Surrogate-model predictions

Task: estimate the ML-HSE06 result for As on O's site next to W on Hf's site in monoclinic HfO2 (space group P21/c).
Answer: pair binding energy (As_O (q = +1) + W_Hf (q = +2) → (As_O–W_Hf) (q = +3), positive if bound) 0.34 eV

Q: What does ML-predicted HSE06 give for I on N's site next to a vacancy of Si in β-Si3N4 (space group P63/m)?
A: The pair binding energy (I_N (q = 0) + V_Si (q = -4) → (I_N–V_Si) (q = -4), positive if bound) is 3.45 eV.

Q: What does ML-HSE06 give for Ge on Y's site next to Zn on Y's site in cubic Y2O3 (space group Ia-3)?
A: The pair binding energy (Ge_Y (q = -3) + Zn_Y (q = -1) → (Ge_Y–Zn_Y) (q = -4), positive if bound) is -0.27 eV.

Task: estimate the ML-predicted HSE06 result for a defect pair of Co at an interstitial site and a missing In atom (Co_i–V_In) in IGZO (InGaZnO4) (space group P2/m) (chemically ordered alloy).
Answer: pair binding energy (V_In (q = -1) + Co_i (q = +2) → (V_In–Co_i) (q = +1), positive if bound) 3.97 eV